Learned estimates of DFT results for known or invented materials:

When the InAs/InAs1−xPx (x = 0.625) heterojunction on a (001) InP substrate is calculated with ML-HSE06 + spin-orbit coupling (remark: this method failed a lab check), the CBO (second layer − the first layer) is 0.30 eV.